Surrogate-model predictions

tetragonal SrTiO3 (I4/mcm), substitutional F on the O sublattice beside a F atom occupying an O site; surrogate HSE06; equilibrium binding energy at mid-gap: -0.15 eV
β-Ga2O3 (C2/m), Ti on Ga's site next to Ti on Ga's site; surrogate HSE06 (remark: shallow levels aren't counted); transition level above valence band (+2/+1): 3.11 eV
WC-type TaN, substitutional Ga on the N sublattice diffusing with a N vacancy; ML-r2SCAN; migration barrier: 4.98 eV
rhombohedral lanthanum aluminate, pair made of a vanadium interstitial and niobium incorporated on the lanthanum sublattice; estimated DFT-HSE06 (remark: shallow levels aren't counted); (2+/+) CTL above the VBM: 3.61 eV